Estimates for ideal, clean interfaces

We ran ML-r²SCAN+rVV10 on B6As(10-11) (R-3m) deposited on GaN(110) (F-43m) and found that its W_sep is 3.19 J/m2.